Surrogate-model predictions

P63/mmc dysprosium (10-11) grown on P6422 tantalum disilicide (0001)
functional: ML-predicted r2SCAN+rVV10
separation work: 3.35 J m⁻²

P-421m barium tritelluride (101) grown on R-3m SmSI (0001)
functional: ML-predicted r2SCAN+rVV10
separation work: 0.26 J m⁻²

P63/mmc strontium (0001) grown on Pm-3m ScRh3 (111)
functional: ML-predicted r2SCAN+rVV10
separation work: 2.34 J m⁻²

C2/c bismuth vanadate (110) grown on Pnma barium bromide (101)
functional: ML-predicted r2SCAN+rVV10
separation work: 0.51 J m⁻²

Fm-3m platinum (100) grown on P-3m1 discandium carbide (01-11)
functional: ML-predicted r2SCAN+rVV10
separation work: 4.72 J m⁻²

C2/m Nb2Se (100) grown on Fm-3m rhodium (111)
functional: ML-predicted r2SCAN+rVV10
separation work: 3.38 J m⁻²

P4/mbm Hf3Si2 (110) grown on P63mc aluminum nitride (11-20)
functional: ML-predicted r2SCAN+rVV10
remark: this method failed a lab check: work of separation
separation work: 2.65 J m⁻²

P63mc beryllium oxide (10-10) grown on Pmmm potassium aurate (010)
functional: ML-predicted r2SCAN+rVV10
separation work: 0.26 J m⁻²

Pm-3m ScRh3 (100) grown on I41/amd yttrium disilicide (103)
functional: ML-predicted r2SCAN+rVV10
separation work: 5.33 J m⁻²

Pmn21 Cu3AsS4 (110) grown on Immm Na2PtO2 (010)
functional: ML-predicted r2SCAN+rVV10
separation work: 0.8 J m⁻²

P-3m1 hafnium disulfide (0001) grown on 6H silicon carbide (0001)A
functional: ML-predicted r2SCAN+rVV10
separation work: 0.9 J m⁻²

Pm-3m TiRe (100) grown on Fm-3m terbium arsenide (100)
functional: ML-predicted r2SCAN+rVV10
separation work: 2.95 J m⁻²

Pnnm calcium chloride (110) grown on P42/m palladium sulfide (101)
functional: ML-predicted r2SCAN+rVV10
separation work: 0.59 J m⁻²

I41/amd calcium chromate (100) grown on R-3m RbDyS2 (0001)
functional: ML-predicted r2SCAN+rVV10
separation work: 0.35 J m⁻²

Pm-3m LiTl(110) on P4/mbm V3B2(100)
functional: ML-predicted r2SCAN+rVV10
separation work: 2.42 J m⁻²

P-1 Ca2V2O7(100) on P63mc CdS(11-20)
functional: ML-predicted r2SCAN+rVV10
separation work: 0.79 J m⁻²

P63/mcm Nb5N6(10-10) on Fm-3m Ag(111)
functional: ML-predicted r2SCAN+rVV10
separation work: 2.3 J m⁻²

P-6m2 tungsten carbide (10-10) grown on R-3m antimony telluride (0001)
functional: ML-predicted r2SCAN+rVV10
remark: this method failed a lab check: work of separation
separation work: 0.58 J m⁻²

I4/m Ti5Se4 (110) grown on Im-3m potassium (110)
functional: ML-predicted r2SCAN+rVV10
separation work: 0.55 J m⁻²

I4/mmm protactinium (101) grown on P42/mnm tin dioxide (101)
functional: ML-predicted r2SCAN+rVV10
remark: this method failed a lab check: work of separation
separation work: 6.79 J m⁻²

Pm-3m VIr3 (100) grown on Cmcm scandium digermanide (010)
functional: ML-predicted r2SCAN+rVV10
separation work: 5.28 J m⁻²

Pmn21 silver thiophosphate (100) grown on P21/m vanadium pentoxide (001)
functional: ML-predicted r2SCAN+rVV10
separation work: 0.4 J m⁻²

P42/mnm molybdenum dioxide (101) grown on I4/mmm protactinium (110)
functional: ML-predicted r2SCAN+rVV10
separation work: 4.39 J m⁻²

R-3m Pt3Te4 (0001) grown on Fm-3m thorium dioxide (111)
functional: ML-predicted r2SCAN+rVV10
remark: this method failed a lab check: work of separation
separation work: 0.69 J m⁻²

P4/mmm CoPt (001) grown on Pm-3m ruthenium aluminide (100)
functional: ML-predicted r2SCAN+rVV10
separation work: 4.46 J m⁻²

Pna21 zinc germanium nitride (010) grown on Pnma calcium manganite (010)
functional: ML-predicted r2SCAN+rVV10
separation work: 2.92 J m⁻²

C2/c GdNbO4(110) on P212121 BeO2H2(001)
functional: ML-predicted r2SCAN+rVV10
separation work: 1.05 J m⁻²

Pnma strontium zinc oxide (001) grown on Pm-3m thallium bromide (110)
functional: ML-predicted r2SCAN+rVV10
separation work: 0.95 J m⁻²

Fm-3m Rh2P(100) on Pm-3n V3Sn(100)
functional: ML-predicted r2SCAN+rVV10
separation work: 4.93 J m⁻²

Pm-3m SrMg (110) grown on Fm-3m platinum (111)
functional: ML-predicted r2SCAN+rVV10
separation work: 3.52 J m⁻²

Pm-3m LuPd (111) grown on Pm-3m NbIr3 (111)
functional: ML-predicted r2SCAN+rVV10
separation work: 3.71 J m⁻²

I4/mmm protactinium (110) grown on Cmcm Hf3AlN (001)
functional: ML-predicted r2SCAN+rVV10
separation work: 3.69 J m⁻²